Rough figures, taken from calculations and perturbed at random.

The approximate r2SCAN meta-GGA data give the highest transition state energy for dopant hopping for diffusion of As-site N via As vacancies in ordered zinc-blende InGaAs₂ (singly positive) as about 2.38 eV.
The highest transition state energy for dopant hopping that approximate r2SCAN meta-GGA assigns to diffusion of Al-site In via Al vacancies in corundum Al₂O₃ (triply negative) is 2.56 eV.
The approximate r2SCAN meta-GGA number for the highest transition state energy for dopant hopping of N migration by the vacancy mechanism in SrTiO3 (I4/mcm, tetragonal, on O's site, paired with a vacancy of O, charge +1) (remark: The test that the top is a first-order saddle didn't settle) is 2.07 eV.
Estimated highest transition state energy for dopant hopping for diffusion of La-site Si via La vacancies in hexagonal La₂O₃ (doubly negative) (remark: The lowest form's or the saddle's largest moves, in the smaller cell and then in HSE06, add up to over 0.8 Å, so HSE06's value is less sure) (approximate HSE06 hybrid DFT): 2.20 eV.
[approximate HSE06 hybrid DFT] The highest transition state energy for dopant hopping for N migration by the vacancy mechanism in MgO (Fm-3m, rock-salt, on O's site, paired with a vacancy of O, charge -1) is about 5.39 eV.
Q: What is the approximate HSE06 hybrid DFT highest transition state energy for dopant hopping for Cl migration by the vacancy mechanism in TiO2 (P42/mnm, rutile, on O's site, paired with a vacancy of O, charge +3)? A: about 0.07 eV.
For diffusion of Mg-site Be via Mg vacancies in MgO (doubly negative), the highest transition state energy for dopant hopping expected from approximate r2SCAN meta-GGA is about 0.39 eV.
Based on approximate HSE06 hybrid DFT, the highest transition state energy for dopant hopping for diffusion of O-site F via O vacancies in polar orthorhombic HfO₂ (singly positive) (remark: At the highest saddle the closed shell isn't the lowest electronic state; If the spin changes on the way, to 2 unpaired electrons, the barrier in r2SCAN could be as low as 2.42 eV; If the spin changes on the way, to 2 unpaired electrons, the barrier in HSE06 could be as low as 2.57 eV; In r2SCAN, in the smaller cell, this record's own spin lies at only 1.73 eV at the highest saddle of the path with 2 unpaired electrons) is estimated at about 2.8 eV.
Our approximate HSE06 hybrid DFT estimate of the highest transition state energy for dopant hopping for Zr migration by the vacancy mechanism in In2O3 (Ia-3, bixbyite, on In's site, paired with a vacancy of In, charge -2) is 2.5 eV.
For the highest transition state energy for dopant hopping of P migration by the vacancy mechanism in CdTe (F-43m, zinc-blende, on Te's site, paired with a vacancy of Te, charge +1), approximate HSE06 hybrid DFT yields about 1.49 eV.
With the approximate HSE06 hybrid DFT functional, the highest transition state energy for dopant hopping for C migration by the vacancy mechanism in Al2O3 (R-3c, corundum, on O's site, paired with a vacancy of O, charge -2) (remark: At the highest saddle the closed shell isn't the lowest electronic state) works out to about 3.55 eV.
Result for diffusion of S-site Se via S vacancies in zinc-blende ZnS (net charge 0) (remark: The r2SCAN search in 64 sites also met a path whose top is at only about 2.9 eV; The lowest form's or the saddle's largest moves, in the smaller cell and then in HSE06, add up to over 0.8 Å, so HSE06's value is less sure), approximate r2SCAN meta-GGA level, highest transition state energy for dopant hopping: about 2.90 eV.
Going by approximate r2SCAN meta-GGA, the highest transition state energy for dopant hopping for Ga migration by the vacancy mechanism in CoSi2 (Fm-3m, fluorite-type, on Co's site, paired with a vacancy of Co) should be about 3.1 eV.
Question: For diffusion of O-site F via O vacancies in wurtzite BeO (triply positive) (remark: The guest and the vacancy have formal charges of one sign, so they may repel, and be kept together only by the definition), what is the highest transition state energy for dopant hopping in approximate HSE06 hybrid DFT? Answer: about 1.63 eV.
